# Surrogate-model predictions (not first-principles results)

formula  space group  case  theory  result
CoRbFr₂F₆  Immm  -  ML-HSE06  estimated minimum vertical gap between the valence and conduction bands 4.11 eV
SnYBa₂O₆  Fm3̄m  -  ML-r²SCAN  Im ε_inter at ħω = 1 eV 0.78
InPtSr₂  Cm  -  ML-r2SCAN+rVV10  S-wave velocity VS 1.30 km/s
trigonal SiO₂(101̄0)/trigonal BaSb₂O₆(101̄1) heterointerface  -  -  ML-r2SCAN+rVV10 with HSE06 band edges  conduction band step from BaSb₂O₆ to SiO₂ 2.83 eV
La₂Rb₂Sb₂S  I4/mmm  -  ML-r2SCAN+rVV10  ΔHf (incl. SOC) -1.38 eV per atom
Li5Hf3N8  R-3m  -  ML-r²SCAN  Debye temperature θD from the average phonon frequency 712 K
Gd₂Ge₂O₇  Cmc2₁  V_{Ge} (q = 0), Ge-rich conditions  ML-r²SCAN  unrelaxed formation energy E_f 11.4 eV
MnGe₁₃Sn₁₇P  Pm  -  ML-r²SCAN  Curie-Weiss temperature θCW 2 K